junction between β-Ga0.75Al1.25O3 and β-In0.5Al0.5GaO3, (010) orientation, at the in-plane lattice constant of β-Ga2O3 by an ML model of a dielectric-dependent hybrid + SOC (remark: this method failed a lab check) → valence band step from β-Al0.5In0.5GaO3 to β-Al1.25Ga0.75O3 -0.27 eV
single-layer antimonene/AuAl2(111) by ML-r2SCAN+rVV10 with HSE06 band edges (remark: this method failed a lab check) → Schottky barrier Φn 0.73 eV
Ca3MgO4 [Cmmm], Mg-site Cu (CuMg) by ML-DD-RSH-CAM (remark: further charges may be stable) → (0/−) level relative to the valence band maximum 4.53 eV
Sr4Co3CuCl6F18 [P21/m] by ML-r2SCAN+U → bulk elastic modulus 46.2 GPa
Cs2O7W2 [Cmce], O vacancy (VO) by an ML model of the study of a defect (r2SCAN, against HSE06's band edges) (remark: further charges may be stable) → energy of formation of the defect with the Fermi energy at the gap centre, in the growth limit that favours it 0.80 eV
interface between La2Sb and InGaP2(001) by ML-r2SCAN with HSE06 band edges (remark: this method failed a lab check) → Schottky barrier Φn 0.48 eV
Ca3O12Si3Y2 [I41/acd] by ML-DFT (r2SCAN) → electron effective mass m* 0.59 m_e
a-Zr21.2Si15.3O44.4N19 by ML-r2SCAN+rVV10 (remark: a learned potential made the glass) → E 130 GPa